crystal	symmetry	method	B_0 [GPa]
Hf6Ge2B	#189	ML-r2SCAN meta-GGA	146
NbZrBiPbO7	#76	ML-r2SCAN meta-GGA	102
MnSn2O3	#32	ML-r2SCAN meta-GGA	37.0
Ni3Zn8Sc4Mg3	#147	ML-r2SCAN meta-GGA	84
Bi3Sr8AsTe2	#5	ML-r2SCAN+rVV10	32.6
InCu2Ca5	#140	ML-r2SCAN meta-GGA	32.2
Bi2PdCr	#123	ML-r2SCAN meta-GGA	75
Au6RuBi2FeHo3	#229	ML-r2SCAN meta-GGA	107
Y6Cu3Ni	Pmn21	ML-r2SCAN meta-GGA	61
La12Zn2IrAu	P21/c	ML-r2SCAN meta-GGA	33.3
Bi4SnInSe	#160	ML-r2SCAN+rVV10	33.7
Rh3Ni8Ga2Zn7	#194	ML-r2SCAN meta-GGA	173
Be2AuNi	#157	ML-r2SCAN meta-GGA	170
PtCs3P2	#15	ML-r2SCAN+rVV10	21.8
Sc4GeBi6Se17	#14	ML-r2SCAN+rVV10	36.2
AgY2Sr	#63	ML-r2SCAN meta-GGA	33.5